## (110) Zn2GaSbN4 surface (space group No. 82)
ML-r2SCAN meta-GGA results
ionization potential (IP): 5.64 eV

## ZrPt3/ZnO(0001)
ML-r²SCAN with HSE06 band edges results
remark: this method failed a lab check
electron barrier height: -0.51 eV

## CaTiGeO5 (space group C2/c)
ML-r2SCAN meta-GGA results
high-frequency dielectric constant ε∞ (r2SCAN): 4.27

## Al3TaW3N8 (space group No. 194), v_Al^×, Al-rich
ML-r2SCAN meta-GGA results
formation energy: 1.46 eV

## AlAs1−xPx (x = 0.25)/GaAs1−xSbx (x = 0.375) interface, coherently strained to (001)-oriented GaAs
ML-HSE06 with spin–orbit coupling results
remark: this method failed a lab check
valence band step from GaAs0.625Sb0.375 to AlAs0.75P0.25: -1.25 eV

## Ba3InAs (space group Fmmm)
ML-r2SCAN meta-GGA results
formation enthalpy: -0.85 eV atom⁻¹

## HfMg4Pb2O10 (space group No. 194), v_Pb
ML-r²SCAN+rVV10 with HSE06 band edges results
remark: further charges may be stable
charge-state transition level (+/0) referenced to the VBM: 1.37 eV

## (010) Sb4Sn11VTe16 surface (space group No. 139)
ML-r²SCAN+rVV10 results
surface energy σ: 0.36 J m-2